Estimates for ideal, clean interfaces

hafnium oxide (100) (Pca21) on a cubic strontium fluoride (111) substrate | ML-predicted r²SCAN+rVV10 | work of separation 1.07 J m-2
cubic LaZn(110) on a cubic VRh3(111) substrate | ML-predicted r²SCAN+rVV10 | work of separation 3.47 J m-2
orthorhombic Cs2Se3(010) on a cubic sodium bromide (100) substrate | ML-predicted r²SCAN+rVV10 | work of separation 0.23 J m-2
cubic titanium carbide (100) on a trigonal Ni2In3(01-11) substrate | ML-predicted r²SCAN+rVV10 | work of separation 2.37 J m-2
cubic silver(110) on a cubic lutetium stannate (110) substrate | ML-predicted r²SCAN+rVV10 (remark: this method failed a lab check: work of separation) | work of separation 0.91 J m-2
cubic LuNiSb(110) on a rhombohedral RbDyS2(10-14) substrate | ML-predicted r²SCAN+rVV10 | work of separation 1.13 J m-2
cubic molybdenum(111) on a cubic aluminum antimonide (111)B substrate | ML-predicted r²SCAN+rVV10 (remark: this method failed a lab check: work of separation) | work of separation 3.35 J m-2
cubic niobium carbide (100) on a cubic molybdenum(100) substrate | ML-predicted r²SCAN+rVV10 | work of separation 5.6 J m-2
cubic cesium tellurium chloride (110) on a cubic calcium fluoride (110) substrate | ML-predicted r²SCAN+rVV10 | work of separation 0.2 J m-2
hexagonal ytterbium disilicide (11-21) on a cubic lanthanum monotelluride (100) substrate | ML-predicted r²SCAN+rVV10 | work of separation 1.51 J m-2
Ni(001) on ScN(001) (rock salt structure) | ML-predicted r²SCAN+rVV10 (remark: this method failed its lab check) | work of separation 2.25 J m-2
Pm-3m Sc3InN(110) on F-43m GaP(110) | ML-predicted r²SCAN+rVV10 (remark: this method failed a lab check: work of separation) | work of separation 1.88 J m-2
orthorhombic phosphorus pentoxide (100) on a cubic zirconia(110) substrate | ML-predicted r²SCAN+rVV10 | work of separation 0.59 J m-2
Pbcm CaNb2O4(100) on Pnma SrSnO3(010) | ML-predicted r²SCAN+rVV10 | work of separation 2.14 J m-2
P4/nmm ThOSe(001) on I4/m Ba2CaWO6(110) | ML-predicted r²SCAN+rVV10 | work of separation 0.57 J m-2
cubic nickel oxide (100) on a rhombohedral Ba2BiSbO6(11-20) substrate | ML-predicted r²SCAN+rVV10 | work of separation 0.96 J m-2
cubic terbium arsenide (100) on a tetragonal tungsten monoboride (001) substrate | ML-predicted r²SCAN+rVV10 | work of separation 1.95 J m-2
rhombohedral alumina(0001) on an orthorhombic RuGa2(001) substrate | ML-predicted r²SCAN+rVV10 | work of separation 1.52 J m-2
hexagonal lanthanum fluoride selenide (0001) on a tetragonal thorium silicate (100) substrate | ML-predicted r²SCAN+rVV10 | work of separation 1.03 J m-2
cubic lanthanum(100) on a trigonal tantalum hemicarbide (0001) substrate | ML-predicted r²SCAN+rVV10 | work of separation 2.89 J m-2
P4/nmm ThOSe(001) on P63/mmc MoSe2(0001) | ML-predicted r²SCAN+rVV10 | work of separation 0.28 J m-2
cubic bismuth ruthenate (111) on a rhombohedral bismuth telluride (0001) substrate | ML-predicted r²SCAN+rVV10 (remark: this method failed a lab check: work of separation) | work of separation 0.53 J m-2
orthorhombic strontium yttrium oxide (001) on a cubic potassium magnesium fluoride (110) substrate | ML-predicted r²SCAN+rVV10 | work of separation 1.15 J m-2
bismuth oxide (−101) (bismite type)/chromium(110) interface | ML-predicted r²SCAN+rVV10 (remark: this method failed a lab check: a work of adhesion's change between two substrates) | work of separation 2.09 J m-2
cubic TiW(100) [bcc (100)] on a hexagonal Ti2AlN(10-10) substrate | ML-predicted r²SCAN+rVV10 | work of separation 2.27 J m-2
cubic cobalt(100) on a cubic cobalt monosilicide (100) substrate | ML-predicted r²SCAN+rVV10 | work of separation 3.8 J m-2
orthorhombic gallium(111) on an orthorhombic InGaN2(100) [wurtzite (11-20)] substrate | ML-predicted r²SCAN+rVV10 (remark: this method failed a lab check: work of separation) | work of separation 1.96 J m-2
orthorhombic Ag3Sn(001) on an orthorhombic SrCaSi(100) substrate | ML-predicted r²SCAN+rVV10 (remark: this method failed a lab check: work of separation) | work of separation 1.33 J m-2
I41/amd WB(001) on Fm-3m PtIn2(110) | ML-predicted r²SCAN+rVV10 | work of separation 2.5 J m-2
hexagonal pentatitanium trisilicide (10-10) on a rhombohedral sodium bifluoride (01-12) substrate | ML-predicted r²SCAN+rVV10 (remark: this method failed a lab check: work of separation) | work of separation 1.1 J m-2
tetragonal lead titanate (100) on an orthorhombic zinc monoantimonide (100) substrate | ML-predicted r²SCAN+rVV10 | work of separation 0.41 J m-2
calcium fluoride (111) (fluorite type)/yttrium(0001) interface | ML-predicted r²SCAN+rVV10 (remark: this method failed a lab check: a work of adhesion's change between two substrates) | work of separation 0.72 J m-2